README: all listed values are machine-learned estimates of what the stated method would give and should not be cited as calculations or measurements. Some random noise has been added.

Entry for one Li atom in an interstitial position in the interfacial region of CaGe2 (CaSi2 type)/Si(111) (remark: an idealized interface): surrogate r2SCAN interfacial dopant segregation energy = 0.0 eV.
The short answer is that the surrogate r2SCAN dopant segregation energy (best interface site relative to the semiconductor interior, negative if the interface is preferred) for an interface between RhGa and Si(111) containing a single Nb interstitial (remark: an idealized interface) is -2.6 eV.
The surrogate r2SCAN bulk-to-interface segregation energy for a substitutional Be atom at the interface of C49-TiSi2 on Ge(110) (remark: an idealized interface) is about -0.85 eV.
If you need the dopant segregation energy (positive if the dopant prefers the semiconductor interior to every interface site) for an extra Zn atom between lattice sites placed at the ScGe-on-Ge(111) interface (remark: an idealized interface), surrogate r2SCAN gives -1.5 eV.
Within surrogate r2SCAN, the segregation energy (negative when the best interface site is more stable than a site inside the semiconductor) for the amorphous Tm0.9Zn0.1O1.45/Ge(001) heterointerface hosting the Sn-on-Ge substitution (remark: an idealized interface; a learned potential made the glass) comes to -0.1 eV.
For the amorphous Ga2O3/Ge(001) interface with one Mn atom in an interstitial position (remark: an idealized interface; a learned potential made the glass), surrogate r2SCAN gives the interface segregation energy (lowest-energy interface site minus semiconductor bulk site) as -1.0 eV.
Property: minimum segregation energy (interface minus semiconductor interior, at the most favourable site); system: a single Se atom replacing Ge at the interface that Ge(111) forms with Na (remark: an idealized interface); surrogate r2SCAN value: -2.6 eV.
For the dopant segregation energy for an interstitial Pt atom at the LaSi2 (ThSi2 type)/SiGe(110) interface (remark: an idealized interface), the surrogate r2SCAN value is -2.76 eV.
Entry for an interstitial Zn atom at the interface of Cu3Se2 on Si(110) (remark: an idealized interface): surrogate r2SCAN segregation energy (minimum dopant energy over interface sites minus its energy within the semiconductor) = -2.67 eV.
Evaluating the interfacial dopant segregation energy for the Ti interstitial at the interface of Si(110) with an overlayer of TaGe2 (remark: an idealized interface) with surrogate r2SCAN gives -2.66 eV.
Going by surrogate r2SCAN, the energy of segregation (dopant at the optimal interface site minus dopant in the semiconductor) for an interstitial F atom at the junction of amorphous Ho2Si2O7 and Si(001) (remark: an idealized interface; a learned potential made the glass) should be -1.8 eV.
With exchange and correlation described by surrogate r2SCAN, the dopant segregation energy (positive if the dopant prefers the semiconductor interior to every interface site) for the Al interstitial at the NiSi2/Si(110) interface (remark: an idealized interface) is -0.7 eV.
[surrogate r2SCAN] The bulk-to-interface segregation energy for Sb on a host lattice site at an interface site in the FeB4/Si(110) stack (remark: an idealized interface) is about -0.6 eV.
The surrogate r2SCAN prediction for the interfacial segregation energy of the Ta interstitial at the junction of HfIr3 (relaxed from COD 1522740) and Si(001) (remark: an idealized interface) is about -3.5 eV.
System: the Fe_i defect at the plane of contact between amorphous HfTiO4 and Si(001) (remark: an idealized interface; a learned potential made the glass); functional: surrogate r2SCAN; segregation energy (energy change on moving the dopant from inside the semiconductor to its most stable interface site): 0.37 eV.
What does surrogate r2SCAN give for the interfacial segregation energy of the amorphous Sc0.6La0.4O1.5/Si(001) interface with one S atom in an interstitial position (remark: an idealized interface; a learned potential made the glass)? about -1.5 eV.
